To the reader: each result here is what a machine-learned model estimates the named functional would give, not a calculation or measurement. Some random noise has been added.

We report the surrogate r²SCAN+rVV10 relaxed work of adhesion for CuAu(101) on WSi2(101) with 7.4 oxygen atoms per square nanometre between them (remark: this method has passed no lab check, and failed one on pairs that react) as about 1.2 J m-2.
The surrogate r²SCAN+rVV10 data give the film-substrate work of separation (including relaxation, with the impurity remaining on the surface where it is more stable) for the Ta(110)/tetragonal zirconia-type HfO2(001) stack with 1.0e15 atoms/cm² of fluorine between the layers (remark: this method failed a lab check: a work of adhesion's change between two substrates) as 1.00 J m-2.
We consider Co(0001) on rock salt-type TaN(110) with a sheet density of 5.5e14 aluminum atoms per cm² between them (remark: not checked against measurements), for which the surrogate r²SCAN relaxed adhesion energy (work per area to split the interface, minimized over which surface keeps the impurity) is 3.55 J m-2.
Going by surrogate r²SCAN, the interfacial work of separation (both surfaces relaxed, impurity retained by the one that binds it more strongly) for the Tl(0001)/rock salt-type TaN(110) junction incorporating a sheet density of 1.3e15 nitrogen atoms per cm² (remark: not checked against measurements) should be 0.1 J m-2.
Question: For Sb(0001) bonded to Ta-terminated Ta2N(0001) with 5.5 atoms/nm² of boron in between (remark: not checked against measurements), what is the work of separation in surrogate r²SCAN? Answer: 1.7 J m-2.
Going by surrogate r²SCAN, the work of adhesion (energy per area to part the interface into relaxed surfaces, leaving the impurity where the energy is lower) for Pt(111) deposited over 5.4 atoms/nm² of titanium on WO3(010) (remark: not checked against measurements) should be 1.7 J m-2.
We report the surrogate r²SCAN relaxed film-substrate work of separation for the interface between Pd(001) and YTaO4(010) containing 5.6 atoms of nitrogen per square nanometre (remark: not checked against measurements) as 0.4 J m-2.
System: Zn(0001) on YF3(010) with 5.4 atoms of manganese per square nanometre where the two meet (remark: not checked against measurements); functional: surrogate r²SCAN; film-substrate work of separation (including relaxation, with the impurity remaining on the surface where it is more stable): 0.4 J m-2.
Surrogate r²SCAN+rVV10 relaxed interfacial work of separation for the Rh(111)/KTaO3(110) junction incorporating 8.9 chlorine atoms per square nanometre (remark: this method failed a lab check: a work of adhesion's change between two substrates): about 0.6 J m-2.
